Approximate values from a learned model

ML-HSE06 predicts that a substitutional fluorine impurity at the selenium site (FSe) in In₆Se₇ (P2₁/m, #11) (remark: further charges may be stable) has a transition level above valence band (+1/0) of 0.30 eV. ML-HSE06 gives V on Hf's site in HfO(C2O4) (C2/c) (remark: further charges may be stable) a transition level above valence band (+1/0) of 0.73 eV. ML-HSE06 gives a vacant sulfur site (VS) in AgNiSbS₃ (P2₁2₁2₁, #19) (remark: further charges may be stable) a transition level above valence band (+1/0) of 0.51 eV. ML-r²SCAN+rVV10 with HSE06 band edges predicts that a substitutional chromium impurity at the aluminum site (CrAl) in CdAlSbTe (R3m, #160) (remark: further charges may be stable) has a transition level above valence band (+1/0) of 0.22 eV. ML-HSE06 predicts that a vacant zinc site (VZn) in zinc orthophosphate (R3, #146) (remark: further charges may be stable) has a transition level above valence band (+1/0) of 0.52 eV. ML-HSE06 predicts that Te on In's site in Zn3In2Te6 (R3) (remark: further charges may be stable) has a transition level above valence band (+1/0) of 0.55 eV. ML-HSE06 predicts that a tellurium self-interstitial (Teᵢ) in ordered ZnTe₀.₇₅Se₀.₂₅ (P4̄3m, #215) (remark: further charges may be stable) has a transition level above valence band (+1/0) of 0.32 eV. ML-HSE06 gives an oxygen self-interstitial (Oᵢ) in ordered Mg₀.₂₅Cd₀.₇₅O (P4̄3m, #215) (remark: further charges may be stable) a transition level above valence band (+1/0) of 0.84 eV. ML-r²SCAN with HSE06 band edges predicts that a substitutional chromium impurity at the copper site (CrCu) in chalcopyrite CuBS₂ (remark: further charges may be stable) has a transition level above valence band (+1/0) of 1.14 eV. ML-DD-RSH-CAM predicts that the hydrogen interstitial (Hᵢ) in K₄PaNb₃O₁₂ (Im3̄m, #229) (remark: further charges may be stable) has a transition level above valence band (+1/0) of 4.39 eV. ML-r²SCAN+rVV10 with HSE06 band edges gives interstitial Li in Te (P3121) (remark: further charges may be stable) a transition level above valence band (+1/0) of 0.64 eV. ML-r²SCAN with HSE06 band edges predicts that a substitutional molybdenum impurity at the arsenic site (MoAs) in zinc pyroarsenate (C2/c, #15) (remark: further charges may be stable) has a transition level above valence band (+1/0) of 3.26 eV.